These calculated values have been blurred a little, so none is exact

| Compound | Space group | System | Theory | Remark | Result |
|---|---|---|---|---|---|
| cassiterite (SnO2) | - | complex formed by Sb incorporated on the Sn sublattice and Ta incorporated on the Sn sublattice | approximate hybrid DFT (HSE06) | at or just beyond a band edge in HSE06 | trap level E_t − E_v (2+/0) 3.05 eV |
| baddeleyite-type HfO2 | - | complex formed by Ti incorporated on the Hf sublattice and N at an interstitial site | approximate hybrid DFT (HSE06) | Ti_Hf–N_i can rearrange into a lower defect | trap depth E_c − E_t (2+/+) 3.29 eV |
| TiSi2 | Fddd, orthorhombic | vacancy-assisted diffusion of substitutional Al on Ti sites, C54 | approximate DFT (r2SCAN) | - | migration barrier within the (0 0 1) plane 4.03 eV |
| α-quartz SiO2 | - | complex formed by N incorporated on the O sublattice and P incorporated on the Si sublattice | approximate hybrid DFT (HSE06) | - | E_bind (neutral defects, positive means attraction) 5.41 eV |
| HfZrO4 | Pc | Sc on Hf's site next to W on Hf's site, an ordered alloy | approximate hybrid DFT (HSE06) | - | E_bind ((Sc_{Hf}–W_{Hf})^{×} from Sc_{Hf}′ + W_{Hf}^{•}, positive means attraction) 0.33 eV |
| InGaZnO4 | P2/m, monoclinic | complex formed by antisite Ga on the Zn sublattice and a missing Zn atom, an ordered alloy | approximate hybrid DFT (HSE06) | the host may rearrange around Ga_Zn–v_Zn(+2); a lower state of Ga_Zn–v_Zn(+2) may be missing; the host may rearrange around v_Zn(+1); a lower state of v_Zn(+1) may be missing | E_bind (Fermi energy at the valence band edge, positive means attraction) 0.11 eV |
| LaAlO3 | R-3c | Ag migration by the interstitial mechanism, rhombohedral, charge +1 | approximate hybrid DFT (HSE06) | - | ΔE_m for 3D migration 0.84 eV |
| 3C-SiC | - | complex formed by O incorporated on the C sublattice and a missing C atom | approximate hybrid DFT (HSE06) | - | trap level E_t − E_v (+/0) 1.1 eV |
| Si | - | complex formed by a single vacancy and H at an interstitial site | approximate hybrid DFT (HSE06) | - | E_bind (neutral defects, positive means attraction) 2.5 eV |
| alpha-SnO | P4/nmm | N on O's site next to a vacancy of O | approximate hybrid DFT (HSE06) | - | E_bind (neutral defects, positive means attraction) 0.63 eV |
| AlN | - | complex formed by Hf incorporated on the Al sublattice and Si incorporated on the Al sublattice | approximate hybrid DFT (HSE06) | - | E_bind (neutral defects, positive means attraction) 0.65 eV |
| GaAs | - | complex formed by antisite As on the Ga sublattice and antisite As on the Ga sublattice | approximate hybrid DFT (HSE06) | - | E_bind (Fermi energy at mid-gap, positive means attraction) 0.07 eV |
| monoclinic ZrO2 | P2_1/c, monoclinic | complex formed by Sc incorporated on the Zr sublattice and Ta incorporated on the Zr sublattice | approximate hybrid DFT (HSE06) | - | E_bind (Fermi energy at mid-gap, positive means attraction) 0.27 eV |
| Rh | - | vacancy-assisted diffusion of substitutional Sn on Rh sites | approximate DFT (r2SCAN) | - | ΔE_m for 3D migration 2.21 eV |
| LiTaO3 | R3c, rhombohedral | Br hopping between interstitial positions, rhombohedral, charge state +1 | approximate DFT (r2SCAN) | - | migration energy along [1 2 -1] 1.18 eV |
| GaN | - | complex formed by S incorporated on the N sublattice and F at an interstitial site | approximate hybrid DFT (HSE06) | the host may rearrange around S_N–F_i(+2) | trap level E_t − E_v (2+/0) 0.08 eV |
| bixbyite In2O3 | Ia-3, cubic | Mg incorporated on the In sublattice | approximate hybrid DFT (HSE06) | - | trap level E_t − E_v (0/−) 0.69 eV |
| molybdenite (MoS2) | P6_3/mmc, hexagonal | complex formed by Se incorporated on the S sublattice and a missing S atom | approximate hybrid DFT (HSE06) | - | E_bind (Fermi energy at the valence band edge, positive means attraction) 0.29 eV |
| zinc-blende GaP | F-43m | O on P's site next to a vacancy of P | approximate hybrid DFT (HSE06) | the host may rearrange around O_P–v_P(+2); O_P–v_P can rearrange into a lower defect; v_P can rearrange into a lower defect | E_bind ((O_{P}–v_{P})^{••} from O_{P}^{•} + v_{P}^{•}, positive means attraction) 0.46 eV |
| β-Ga2O3 | C2/m, monoclinic | complex formed by Be incorporated on the Ga sublattice and Si incorporated on the Ga sublattice | approximate hybrid DFT (HSE06) | - | E_bind (neutral defects, positive means attraction) 3.05 eV |
| Si3N4 | P6_3/m, hexagonal | Sb hopping between interstitial positions, β-phase, charge state +1 | approximate DFT (r2SCAN) | - | migration energy along [0 0 1] 0.31 eV |
| La2O3 | P-3m1, trigonal | Li hopping between interstitial positions, hexagonal, charge state +1 | approximate hybrid DFT (HSE06) | The lowest form's or the saddle's largest moves, in the smaller cell and then in HSE06, add up to over 0.8 Å, so HSE06's value is less sure | migration barrier within the (0 0 1) plane 0.07 eV |
| anatase TiO2 | I4_1/amd, tetragonal | complex formed by Al incorporated on the Ti sublattice and Mg incorporated on the Ti sublattice | approximate hybrid DFT (HSE06) | the host may rearrange around Al_Ti–Mg_Ti(0) | trap level E_t − E_v (0/3−) 1.94 eV |
| ZnO | - | complex formed by Mg incorporated on the Zn sublattice and S incorporated on the O sublattice | approximate hybrid DFT (HSE06) | the host may rearrange around S_O(+2) | E_bind ((Mg_{Zn}–S_{O})^{••} from Mg_{Zn}^{×} + S_{O}^{••}, positive means attraction) -0.07 eV |